At the ML-r²SCAN+rVV10 with HSE06 band edges level, 1L WSSe (S side down) contacted by Y(10$\bar{1}$0) (remark: this method failed a lab check) shows an n-type barrier height of 0.8 eV.
At the ML model of a dielectric-dependent hybrid with spin–orbit coupling level, the interface of β-(Al$_x$Ga$_{1-x}$)$_2$O$_3$ (x = 0.375) with β-Al$_{0.25}$In$_{0.5}$Ga$_{1.25}$O$_3$, pseudomorphic on β-AlGaO$_3$($\bar{2}$01) (remark: this method failed a lab check) shows a CBM of the second layer relative to the first layer of -0.8 eV.